Machine-learning estimates, not calculations

Formula	Method	Remark	Work of interfacial separation [J m⁻²]
I4/mcm Mo2B(211) on C2/m Zn2V2O7(110)	estimated r2SCAN+rVV10	this method failed a lab check: work of separation	2.1
HoS (100) deposited on cubic LaAlO₃ (110)	estimated r2SCAN+rVV10	this method failed a lab check: work of separation	1.3